Estimates, from a fitted model

# ML-estimated band gap [electronvolts]; ML-estimated average atomic volume [Å³]; ML-estimated enthalpy of formation ΔH_f [eV/atom]; ML-estimated Debye temperature [K]
K5Ag2C6SClO5 (P21/c): 3.27 19.15 -1.03 235
Mn0.2Zn0.8Co2O4: 1.74 9.65 -1.54 531
V1.2Sb2.8FeCoO8 (I41/amd): 1.60 13.45 -1.69 332
Cd0.77Mn0.23Te: 1.82 32.9 -0.50 156
BaCs2SnS2Se2: 2.91 35.3 -1.44 147
Na6CdSe4: 2.52 26.0 -1.14 230
Li0.5K0.5TaO3 (Pnma): 3.97 11.98 -2.93 506
ZnOP0.0752S0.0048: 3.22 12.25 -1.81 420
Rb4Hf(VSe3)4: 0.60 27.6 -1.11 157
Ba2ZrB4S10: 2.69 21.2 -1.25 273
LiMn2GaO4: 3.48 10.94 -2.18 509
Zn2NCl0.87Br0.13: 3.21 17.08 -0.75 317
Cd0.98Ba0.02S (Fm-3m): 2.47 20.8 -0.78 271
FeAl2 (Fddd): 0.20 13.02 -0.30 595
Mg3Ga2P4: 1.85 20.4 -0.62 396
Zn3HgS4: 2.41 21.0 -0.81 271
La3Y3Fe2C9S21: 2.11 21.8 -0.93 262
Cs4Hg5AsSe4Cl9: 2.78 32.1 -1.13 123
K4Zr0.12Nb1.88S11: 2.21 25.8 -1.06 218
ZnW0.48Mo0.52O4: 3.46 12.66 -2.02 346
Cs2NaNdBr6: 5.16 37.1 -2.17 142
EuH1.9F0.1: 1.79 14.16 -0.87 306
Li0.4Cs0.6F (Fm-3m): 9.97 19.40 -2.99 221
ZnGeN2O4: 3.65 13.87 -0.98 305